Surrogate-model predictions

According to ML-estimated r2SCAN, interstitial Au in the +1 charge state in zinc-blende GaP has a rate-limiting migration barrier of 0.51 eV.